A fitted model's guesses for real and hypothetical materials.

We ran an ML model of a learned potential on Ge–Sb–Se–S glass (20 at.% Ge, 32 at.% Sb, 38 at.% Se and 10 at.% S) and found that its density is 4.88 g/cm³.
We ran an ML model of a learned potential on Ge–As–Se–S glass (29 at.% Ge, 24 at.% As, 35 at.% Se and 12 at.% S) and found that its density is 4.17 g/cm³.